# ML estimates (not first-principles results)

Compound, Symmetry, Theory, Shear modulus [GPa]
orthorhombic HgCd2Cl6, "Pcca, No. 54", ML-r2SCAN+rVV10, 11.2